Compound  Space group  Case  Functional  Median speed of heat-carrying phonons [km s⁻¹]
Cs2PbGe  #73  at 300 K  ML-r²SCAN  1.033
Ba2CuO2Br2  #47  at 300 K  ML-r²SCAN  1.98
KCoGe2O6  #15  at 300 K  ML-r2SCAN+U  3.26
Ca2Ra2O2SeS  #156  at 300 K  ML-r²SCAN  1.92
Ba5Mg18Zr2Zn3O30  #2  at 300 K  ML-r²SCAN  3.36
Ca2Lu2Ag3BTe4Se4  R-3m  at 300 K  ML-r2SCAN+rVV10  1.47
La(SeO4)F  #14  at 300 K  ML-r²SCAN  2.12
MgSc2Te4  #11  at 300 K  ML-r2SCAN+rVV10  1.78
C22H16N2O2  P-1  at 300 K  ML-r²SCAN  2.64
Cd2ZnSe2S  Cmc21  at 300 K  ML-r²SCAN  1.85
Rb2Gd4Ag4S9  #195  at 300 K  ML-r²SCAN  1.70
BaAu2S4  #88  at 300 K  ML-r²SCAN  1.76
thulium disilicate  #92  at 300 K  ML-r²SCAN  3.09
ordered Ba0.5Sr0.5TeO4  #14  at 300 K  ML-r²SCAN  2.04
LiCd2Al5Te10  #4  at 300 K  ML-r2SCAN+rVV10  1.60
Cs3VSe4  Pnma  at 300 K  ML-r2SCAN+rVV10  1.098
Mg2HgSnTe3Se  #8  at 300 K  ML-r2SCAN+rVV10  1.31
vanadium(II) phosphate  #14  at 300 K  ML-r2SCAN+U  3.22
BaSeS  #66  at 300 K  ML-r2SCAN+rVV10  1.85
AgCd2GaSe2S2  #8  at 300 K  ML-r2SCAN+rVV10  1.43
AgAlGeSe4  #82  at 300 K  ML-r2SCAN+rVV10  1.75
AgGa3As2S2  P-4m2  at 300 K  ML-r²SCAN  1.87
ZnIn2Te2S2  #1  at 300 K  ML-r2SCAN+rVV10  1.82
PoTe  Pnma  at 300 K  ML-r2SCAN+rVV10  1.126